Estimated by a model fitted to DFT

1. monoclinic ZrO2, first-neighbour pair formed by a vacancy left by a missing Zr atom and the N-on-O substitution: ML-predicted HSE06 binding energy (Fermi level at the host's own trapped hole's level) 3.8 eV
2. wurtzite GaN in P63mc, arsenic in place of one nitrogen atom next to lanthanum at a gallium site: ML-HSE06 fixed-charge binding energy (q = 0) -0.29 eV
3. tetragonal rutile SnO2, complex of Mg in place of one Sn atom and a vacant Sn site: ML-HSE06 binding energy, neutral complex from neutral partners 2.12 eV
4. 2H-WSe2, Ca on W's site next to Nb on W's site: ML-HSE06 pair binding energy at total charge -3 -0.91 eV
5. silicon, nearest-neighbour pair of the Li_i defect and O occupying one Si site: surrogate HSE06 charge-neutral pair binding energy 1.4 eV
6. bixbyite In2O3, As substituting for O next to Sc in place of one In atom: ML-predicted HSE06 binding energy of the -1 complex -0.04 eV
7. zinc-blende ZnS, Ge in place of one Zn atom paired with a vacancy on the Zn site: surrogate HSE06 binding energy (positive if they attract) (Fermi level at the conduction band's bottom) 0.28 eV
8. zinc-blende GaP in F-43m, Ga on P's site next to Se on P's site: estimated HSE06 binding energy associated with Ga_P(-2) + Se_P(+1) → Ga_P–Se_P(-1) 0.65 eV
9. alpha-quartz SiO2 in P3221, single Zn atom replacing Si and the Cu_i defect side by side: ML-HSE06 fixed-charge binding energy for Zn_Si(-2) + Cu_i(-1) → Zn_Si–Cu_i(-3) -0.28 eV
10. hexagonal La2O3, Fe occupying one La site adjacent to the H_i defect: ML-estimated HSE06 binding energy (positive if they attract) (Fermi level at mid-gap) 0.65 eV
11. diamond-cubic Ge, single Na interstitial adjacent to N at a site normally held by Ge: estimated HSE06 binding energy associated with N_Ge(-1) + Na_i(+1) → N_Ge–Na_i(0) 0.91 eV
12. 4H-SiC, Be atom at an interstitial site beside Ti in place of one Si atom: ML-estimated HSE06 binding energy, neutral complex from neutral partners 0.79 eV